Formula; Space group; Case; Method; Remark; Result
ThSiAs3; Pbca, #61; -; ML-HSE06 hybrid DFT; -; estimated bandgap energy 0.20 eV
Zn2Be2Te3Se; Fd-3m, #227; -; ML-r2SCAN meta-GGA; -; incompressibility 57 GPa
Al4Co3CuLa2; P-4m2, #115; -; ML-r2SCAN meta-GGA; -; formation energy from the elements -0.30 eV per atom
AlMgCuTe3; P222, #16; -; ML-r2SCAN+rVV10; -; electron effective mass 0.32 m0
Sc4Si3; I-43d; (100) surface; ML-RPBE; -; C adsorption energy (RPBE) 1.59 eV
MgHfZr2N4; Imma; neutral Hf vacancy, Hf-rich; ML-r2SCAN meta-GGA; -; formation enthalpy 3.60 eV
In2CdSiAs4; I-42m, #121; (101)-oriented surface; ML-r2SCAN meta-GGA; -; ionization energy 5.06 eV
Mn3Ca4O10; Cmce, #64; -; ML-r2SCAN+U and HSE06; -; ε(0) 24.7
SmBi2TePPd; P213; -; ML-r2SCAN meta-GGA; -; electron-phonon resistivity at 300 K 81 micro-ohm cm
amorphous Al0.45Si0.31Ta0.17Mg0.07O1.79; -; -; ML-r2SCAN meta-GGA; a learned potential made the glass; energy of formation per atom -3.00 eV per atom
amorphous Ge0.22As0.07Te0.59Se0.12; -; -; ML-r2SCAN+D3; a learned potential made the glass; energy of formation per atom 0.04 eV per atom
amorphous Al0.53Si0.38Hf0.09O1.735; -; -; ML-r2SCAN with HSE06's shift; "a learned potential made the glass; this method failed a lab check"; estimated E_Tauc 6.20 eV
Cu2ZnSiTeS3; Cm; Al on Zn's site; ML-r2SCAN with HSE06 band edges; further charges may be stable; (-1/0) acceptor level above the valence band 1.67 eV
amorphous SiAlOxNy (Si:Al = 95:5, O:N = 82:18); -; -; ML-r2SCAN meta-GGA; a learned potential made the glass; static dielectric constant 4.67
Pm-3m SrTl (100) grown on P63/mmc WS2 (0001); -; -; ML-r2SCAN+rVV10; this method failed a lab check; interfacial work of separation 0.86 J m-2
BeThN2; P21/m; (001) surface, from the bulk band edges; ML-r2SCAN meta-GGA; -; ionization energy 3.37 eV
amorphous Ge0.06Sb0.4Se0.29S0.25; -; -; ML-r2SCAN+rVV10; a learned potential made the glass; ΔE_form -0.16 eV per atom
GeNb3S6; P63/mcm; Ge and Nb on each other's sites, charge: 0; ML-r2SCAN meta-GGA; -; formation energy of a close antisite pair 2.82 eV
Mo3As4O16; P21/c, #14; -; ML-r2SCAN+U; -; electron effective mass 8.5 m0
Zn2OsRh; Fm-3m; (110) surface; ML-DFT (PBEsol); -; surface energy 1.97 J m-2
SiC; P3m1, #156; Ti_Si, optimal growth conditions for forming the defect; ML-r2SCAN with HSE06 band edges; further charges may be stable; formation energy (EF = Eg/2) 2.27 eV
LaTeO3; Pm-3m, #221; -; ML-r2SCAN+U; -; estimated bandgap energy 0.00 eV
CaMg4Au; Pmma; Ca and Au on each other's sites, charge: 0; ML-r2SCAN meta-GGA; -; formation energy of a close antisite pair 2.06 eV
BiGeO2Br; P-1, #2; -; ML-HSE06 hybrid DFT; -; estimated bandgap energy 2.53 eV
YGa2 on a Cd2SeTe (001) substrate; -; -; ML-r2SCAN meta-GGA; -; interface energy E_int -0.34 J m-2
KMgF3 (110) (cubic perovskite type)/Rh (001) interface; -; -; ML-r2SCAN+rVV10; this method failed a lab check; interfacial work of separation 0.70 J m-2
Fe3CoO6; C2/c; -; ML-HSE06 hybrid DFT; -; formation energy from the elements -1.60 eV per atom
SnMgO3; Pnma, #62; (112)-oriented surface; ML-r2SCAN+U; -; ionization energy 6.89 eV
CoTi4Sb2; I4/mcm, #140; (100)-oriented surface; ML-r2SCAN meta-GGA; -; work function φ 4.41 eV
Al2MnCsO7; Pnma, #62; -; ML-r2SCAN meta-GGA; -; ion-clamped dielectric constant 3.47
Ca3Al; P42/mnm, #136; (111)-oriented surface; ML-r2SCAN meta-GGA; -; surface energy 0.62 J m-2
In2Mg; R3m, #160; (11-20)-oriented surface; ML-r2SCAN+rVV10; -; work function φ 4.01 eV